| Crystal | Functional | Remark | Hole barrier [eV] |
|---|---|---|---|
| hexagonal Ta2GaC(0001)/orthorhombic GeSe(100) interface | ML-r²SCAN+rVV10 with HSE06 band edges | this method failed a lab check | 1.07 |
| TiSi2(111) [Fddd]/cubic RbGeI3(110) interface | ML-r²SCAN+rVV10 with HSE06 band edges | this method failed a lab check | -0.16 |
| cubic FeRh(110)/monoclinic AlNbO4(110) interface | ML-r²SCAN+rVV10 with HSE06 band edges | this method failed a lab check | 3.84 |
| I4/mcm W2B(101) on Pnma LaGaO3(001) | ML-r²SCAN+rVV10 with HSE06 band edges | this method failed a lab check | 3.64 |
| cubic LaMg2(100)/cubic ZnGa2O4(100) interface | ML-r²SCAN+rVV10 with HSE06 band edges | this method failed a lab check | 4.27 |
| Fm-3m ZrB12(110) on Cmcm Sr3Sn2O7(100) | ML-r²SCAN+rVV10 with HSE06 band edges | this method failed a lab check | 4.24 |
| P4/mmm MnPt(101) on R-3 Zn2SiO4(11-20) | ML-r²SCAN+rVV10 with HSE06 band edges | this method failed a lab check | 3.08 |
| cubic LaCd(100)/cubic AlP(100) interface | ML-r²SCAN+rVV10 with HSE06 band edges | this method failed a lab check | 1.71 |
| hexagonal C(0001)/rhombohedral MoS2(0001) interface | ML-r²SCAN+rVV10 with HSE06 band edges | this method failed a lab check | 0.97 |
| TaN(10-11) [P-6m2]/rhombohedral RbSmO2(10-14) interface | ML-r²SCAN+rVV10 with HSE06 band edges | this method failed a lab check; 4f levels left out | 4.37 |
| TiSi2(010) [Cmcm]/hexagonal WSe2(0001) interface | ML-r²SCAN+rVV10 with HSE06 band edges | this method failed a lab check | 1.05 |
| rhombohedral Ni3C(01-12)/orthorhombic OsP2(101) interface | ML-r²SCAN+rVV10 with HSE06 band edges | this method failed a lab check | 0.63 |
| tetragonal Ta3B2(100)/rhombohedral KTbS2(10-14) interface | ML-r²SCAN+rVV10 with HSE06 band edges | this method failed a lab check; 4f levels left out | 2.65 |
| P63/mmc Ti3Al(0001) on I41/amd HfSiO4(100) | ML-r²SCAN+rVV10 with HSE06 band edges | this method failed a lab check | 5.28 |
| Fm-3m PtIn2(110) on P42/mnm ZnSb2O6(100) | ML-r²SCAN+rVV10 with HSE06 band edges | this method failed a lab check | 3.04 |
| Pmmn Cu3Ge(100) on Immm Sr2PdO3(001) | ML-r²SCAN+rVV10 with HSE06 band edges | this method failed a lab check | 1.34 |
| cubic Al(111)/monoclinic HgCdO2(11-1) interface, fit 2 | ML-r²SCAN+rVV10 with HSE06 band edges | this method failed a lab check | 1.91 |
| cubic Ag(111)/rhombohedral KLaTe2(0001) interface | ML-r²SCAN+rVV10 with HSE06 band edges | this method failed a lab check | 0.04 |
| monoclinic Ta2Se3(10-1)/monoclinic HfO2(10-1) interface | ML-r²SCAN+rVV10 with HSE06 band edges | this method failed a lab check | 3.33 |
| cubic Ir(100)/cubic C(110) interface, fit 4 | ML-r²SCAN+rVV10 with HSE06 band edges | this method failed a lab check | 1.09 |
| hexagonal NbB2(10-11)/tetragonal AgGaSe2(101) interface | ML-r²SCAN+rVV10 with HSE06 band edges | this method failed a lab check | 1.05 |
| hexagonal Tl(10-10)/tetragonal HfO2(100) interface | ML-r²SCAN+rVV10 with HSE06 band edges | this method failed a lab check | 3.86 |
| Fm-3m Co(100) on P-4m2 AlGaAs2(100) [zincblende (110)] | ML-r²SCAN+rVV10 with HSE06 band edges | this method failed a lab check | 0.87 |
| rhombohedral MoB2(10-14)/tetragonal LaSF(001) interface | ML-r²SCAN+rVV10 with HSE06 band edges | this method failed a lab check | 2.45 |
| orthorhombic CoB(210)/trigonal MgBr2(0001) interface | ML-r²SCAN+rVV10 with HSE06 band edges | this method failed a lab check | 3.38 |
| tetragonal CuAl2(110)/cubic KBr(110) interface | ML-r²SCAN+rVV10 with HSE06 band edges | this method failed a lab check | 3.46 |
| orthorhombic YGe(001)/cubic BaF2(111) interface | ML-r²SCAN+rVV10 with HSE06 band edges | this method failed a lab check | 7.14 |
| cubic TiC(100)/monoclinic AlGa3N4(010) [wurtzite (11-20)] interface | ML-r²SCAN+rVV10 with HSE06 band edges | this method failed a lab check | 2.18 |
| cubic YAg(100)/trigonal Hf2N2S(01-11) interface | ML-r²SCAN+rVV10 with HSE06 band edges | this method failed a lab check | 1.70 |
| cubic Na(110)/cubic Cu3TaS4(100) interface | ML-r²SCAN+rVV10 with HSE06 band edges | this method failed a lab check | 2.48 |
| tetragonal W2B(001)/cubic In2O3(100) interface, fit 2 | ML-r²SCAN+rVV10 with HSE06 band edges | this method failed a lab check | 2.99 |
| cubic VH2(111)/hexagonal WS2(0001) interface | ML-r²SCAN+rVV10 with HSE06 band edges | this method failed a lab check | 0.93 |